Within ML-r²SCAN+rVV10 with HSE06 band edges, an aluminum niobate (001) (C2/m)/CsAgO(110) (I4/m) junction, lattice match 2 is found to have a band offset VBM(AlNbO4) − VBM(CsAgO) of -2.4 eV.

I-42d SiO2(101) on P63/mmc Co(0001), fit 2 was studied in ML-r²SCAN+rVV10 (remark: this method failed a lab check), where its work of separation per unit area equals 2.3 J m-2.